Compound; Space group; System; Functional; Remark; (0/−1) CTL above the VBM [eV]
YBO2Se; Cmc21; Eu_Y defect; ML-HSE06; further charges may be stable; 1.56
HgZn3Se4; Pmn21; Pt_Hg defect; ML-r2SCAN+rVV10 with HSE06 band edges; further charges may be stable; 1.24
RbPaAs2O6; R-3; As_Rb defect; ML-DD-RSH-CAM; further charges may be stable; 4.35
elemental boron; R-3m; V_B defect; ML-DD-RSH-CAM; further charges may be stable; 0.68